Rough figures, taken from calculations and perturbed at random

We ran approximate DFT-HSE06 on a complex of Na incorporated on the Sn sublattice and an O-site vacancy in alpha-SnO (remark: at or just beyond a band edge in HSE06) and found that its transition level above valence band (+1/-1) is 0.36 eV. We ran approximate DFT-r2SCAN on migration of the S<sub>Se</sub>–V<sub>Se</sub> pair in ZnSe (q = +2) and found that its migration barrier (in all three dimensions) is 1.96 eV. When Al vacancy in rhombohedral LaAlO3 in R-3c is calculated with approximate DFT-HSE06 (remark: the host may rearrange around v_Al(+1)), the transition level above valence band (+1/0) is 0.66 eV. We ran approximate DFT-HSE06 on a complex of Zr incorporated on the Sc sublattice and a Sc-site vacancy in C-type Sc<sub>2</sub>O<sub>3</sub> (remark: the host may rearrange around Zr_Sc–v_Sc(+1)) and found that its transition level above valence band (+1/-2) is 1.41 eV. We ran approximate DFT-HSE06 on P on In's site next to P on In's site in zinc-blende InP in F-43m and found that its binding energy (positive if they attract) (P_In(+1) + P_In(+1) → P_In–P_In(+2)) is 0.89 eV. We ran approximate DFT-HSE06 on a complex of Ti incorporated on the Hf sublattice and Y incorporated on the Hf sublattice in ordered Hf<sub>0.5</sub>Zr<sub>0.5</sub>O<sub>2</sub> in #7 (ordered mixed crystal) (remark: the host may rearrange around Ti_Hf–Y_Hf(+1)) and found that its transition level above valence band (+1/0) is 0.5 eV. When a complex of O incorporated on the F sublattice and Y incorporated on the Ca sublattice in cubic CaF<sub>2</sub> is calculated with approximate DFT-HSE06 (remark: the host may rearrange around O_F–Y_Ca(-2); the host may rearrange around Y_Ca(-1)), the binding energy (positive if they attract) (O_F(-1) + Y_Ca(-1) → O_F–Y_Ca(-2)) is -0.1 eV. When Al on Si's site next to O on N's site in Si2N2O in Cmc21 is calculated with approximate DFT-HSE06 (remark: the host may rearrange around Al_Si–O_N(-2)), the transition level above valence band (0/-2) is 5.43 eV. We ran approximate DFT-HSE06 on a complex of Ge at a substitutional site and interstitial F in Si and found that its binding energy (positive if they attract) (between neutral defects) is 0.34 eV. We ran approximate DFT-HSE06 on a complex of Hf incorporated on the Al sublattice and Hf incorporated on the Al sublattice in corundum (Al<sub>2</sub>O<sub>3</sub>) and found that its binding energy (positive if they attract) (between neutral defects) is 1.35 eV. When a complex of Mg incorporated on the Al sublattice and an Al-site vacancy in AlN is calculated with approximate DFT-HSE06 (remark: Mg_Al–v_Al(-4) may not be converged; Mg_Al–v_Al can rearrange into a lower defect), the transition level above valence band (-3/-4) is 3.36 eV. When a complex of Li incorporated on the Zn sublattice and Li incorporated on the Zn sublattice in InGaZnO<sub>4</sub> in #10 (ordered mixed crystal) is calculated with approximate DFT-HSE06 (remark: the host may rearrange around Li_Zn–Li_Zn(+1); a lower state of Li_Zn–Li_Zn(+1) may be missing), the binding energy (positive if they attract) (Li_Zn(0) + Li_Zn(+1) → Li_Zn–Li_Zn(+1)) is 0.8 eV.